Estimated by a model fitted to DFT

α-quartz SiO2 (P3221), Na_Si-K_i complex by surrogate HSE06 → binding energy (positive if they attract) (Fermi level at the conduction band's bottom) 0.82 eV